Estimated by a model fitted to DFT

Task: estimate the ML-HSE06 result for a nearest-neighbor pair of a gallium interstitial and yttrium at a gallium site in wurtzite GaN.
Answer: binding energy in the neutral charge state 0.36 eV

Task: estimate the ML-estimated HSE06 result for the nearest-neighbour pair of the Cd_Hf substitutional defect and La occupying one Hf site in monoclinic HfO2 (P21/c).
Answer: Fermi-level-dependent binding energy at the conduction band's bottom -0.19 eV